Estimated by a model fitted to DFT

4H-carborundum (space group P6_3mc, hexagonal), pair made of carbon-site potassium and silicon-site vanadium by estimated HSE (remark: shallow levels aren't counted) => (2-/3-) defect level above the top of the valence band 3.08 eV
polar orthorhombic HfO2, Ta on the Hf sublattice next to the Be-on-Hf substitution by surrogate HSE06 (remark: shallow levels aren't counted) => ε(-1/-2) above the valence band maximum 5.1 eV